Estimates, from a fitted model

# ML-estimated band gap [eV]; ML-estimated formation enthalpy [eV/atom]; ML-estimated Debye temperature [K]
Ba3SiSe5: 2.9 -1.82 196
TlHgPSe4 (Pna21): 2.0 -0.29 140
SnPb2O4 (Pbam): 2.7 -1.48 259
Sc2HfS5: 1.7 -2.04 341
Cu0.95Sr0.05Cl (F-43m): 3.2 -0.82 185
B6PS5Cl: 2.8 -0.49 392
CsGa3Se5: 2.7 -0.96 179
Mg0.04Cd0.96S: 2.5 -0.81 217
Ho2GeSb4Se3S8: 1.4 -0.83 219
Eu0.75Hg6.75As4Cl6: 1.8 -0.69 141
C2PN3: 4.7 0.28 471
Sr2Al6H4O13: 6.3 -2.90 518
Sn0.9696Ge0.0404In0.01Ga0.01Te: 0.27 -0.29 193
Ge2Fe2Bi2O9: 2.1 -1.61 343
BaMgSe2: 3.2 -1.90 232
Ag0.2002Cu0.8008Ga4.386Se8.613: 1.6 -0.66 237
K3Ga3Si2.8Ge4.2S20: 3.4 -0.90 268
Nd2Mn2Se7: 0.9 -1.32 231
GaAs0.24Sb0.76: 0.66 -0.25 283
Bi4Si2.9Ti0.1O12 (I-43d): 4.3 -2.22 370
Na0.95Li0.05NO3: 4.2 -0.98 331
La2Ba(SeO)2: 3.1 -3.05 244
DyTaS4: 1.6 -1.60 252
Ba2SiTe5: 1.3 -1.12 156